Approximate values: calculated results with some random noise added.

For a vertical MoSe₂/WS₂ heterostructure of monolayers (remark: this method failed a lab check: barrier for holes), the valence band offset E_v(WS₂) − E_v(MoSe₂) expected from approximate r2SCAN+rVV10 with HSE06 band edges is 0.4 eV.
Within the approximate r2SCAN meta-GGA approximation, the pairing energy (> 0 is attractive) for Au_Si[−1] + Liᵢ[+1] -> (Au_Si–Liᵢ)[0] for the Au_Si–Liᵢ center in elemental silicon-I takes the value 0.9 eV.
The entry for a ZnGeN₂ (010) (Pna2₁)/HfO₂ (100) (P4₂/nmc) heterostructure records the approximate r2SCAN+rVV10 with HSE06 band edges valence band offset E_v(ZnGeN₂) − E_v(HfO₂) as about 1.5 eV.
For P42/mnm IrO2(100) on F-43m NbRuSb(110) (remark: this method failed a lab check: a barrier's change between two metals on one substrate), the approximate r2SCAN+rVV10 with HSE06 band edges n-type barrier height is 0.78 eV.
For the pairing energy (> 0 is attractive) for neutral pair from neutral constituents of the C_Ga–F_N center in wurtzite gallium(III) nitride, approximate HSE06 hybrid DFT yields 1.3 eV.
The approximate PBE0 functional places the pairing energy (> 0 is attractive) for Si_La[+1] + V_O[+2] -> (Si_La–V_O)[+3] for the Si_La–V_O center in hexagonal lanthanum(III) oxide at about 0.35 eV.
Density functional theory with approximate HSE06+SOC puts the conduction band offset E_c(Zn₀.₈₇₅Mg₀.₁₂₅Se₀.₅₆₂₅Te₀.₄₃₇₅) − E_c(Hg₀.₆₈₇₅Mg₀.₃₁₂₅S) for Hg0.6875Mg0.3125S/Zn0.875Mg0.125Se0.5625Te0.4375 on InP(001) at 1.1 eV.
The predicted acceptor ionization energy (0/−1) for N_O in zircon-type ZrSiO₄, using approximate HSE06 hybrid DFT, is 2.61 eV.
Using approximate r2SCAN+rVV10 with HSE06 band edges, we find that the valence band offset E_v(MoTeSe) − E_v(Mo₀.₅W₀.₅S₂) for a vertical Mo₀.₅W₀.₅S₂/MoTeSe heterostructure of monolayers (remark: this method failed a lab check: barrier for holes) is 0.4 eV.
For Cu as an interstitial at the interface of In0.5Ga0.5As on InP(001) (1.43×10¹⁴ per cm²), the approximate HSE06 hybrid DFT ΔE_seg (InP bulk → interface) is -0.04 eV.
We consider the In₀.₆₈₇₅Al₀.₃₁₂₅As₀.₅₆₂₅P₀.₄₃₇₅/InP heterojunction (substrate: InP(001)), for which the approximate HSE06+SOC conduction band offset E_c(InP) − E_c(In₀.₆₈₇₅Al₀.₃₁₂₅As₀.₅₆₂₅P₀.₄₃₇₅) is about -0.4 eV.
[approximate r2SCAN meta-GGA] The barrier to long-range migration in three dimensions for Zn migration by the vacancy mechanism in Sc2O3 (Ia-3, bixbyite, on Sc's site, paired with a vacancy of Sc, charge -4) (remark: The guest and the vacancy have formal charges of one sign, so they may repel, and be kept together only by the definition) is about 2.0 eV.
The approximate r2SCAN meta-GGA number for the donor level (+1/0) above E_v of N on B's site next to interstitial H in h-BN (P63/mmc) is about 1.70 eV.
